Estimates from a network trained on simulations for materials that may not exist (not first-principles results).

Task: estimate the ML-r2SCAN+rVV10 result for a-SiBTiZnOx (Si:B:Ti:Zn = 51:29:17:3) (remark: a learned potential made the glass).
Answer: Young's modulus 50 GPa

Q: What does ML-r2SCAN give for Ca2Ti7O16 in R-3?
A: The electronic permittivity is 6.3.

Q: What does ML-r2SCAN+rVV10 give for C₆H₉Ho₃Te in P1̄, triclinic?
A: The mean electron mass is 1.7 m_e.

Q: What does ML-r2SCAN give for CdIn₂Nd₂O₇ in P4₂/mnm, tetragonal (300 K)?
A: The isotopically pure lattice thermal conductivity is 3.1 W/(m K).

Task: estimate the ML model of a dielectric-dependent hybrid with spin–orbit coupling result for the potassium metaantimonate/lanthanum scandate heterojunction, (001) orientation, at the in-plane lattice constant of Sr₀.₅Ca₀.₅TiO₃ (remark: this method failed a lab check).
Answer: hole barrier from the first layer into the second -0.8 eV

Task: estimate the ML-r2SCAN result for a neutral vacancy on the hafnium sublattice in HfIrSiTe₆ in P2/m, monoclinic (under hafnium-rich conditions).
Answer: defect formation energy 4.4 eV

Q: What does ML-r2SCAN+D3 give for amorphous As16Sb12Te31Se41 (remark: a learned potential made the glass)?
A: The formation energy is 0.0 eV/atom.

Q: What does ML-r2SCAN give for the (010) surface plane of NNa₂ in Imm2, orthorhombic?
A: The surface energy is 0.2 J/m2.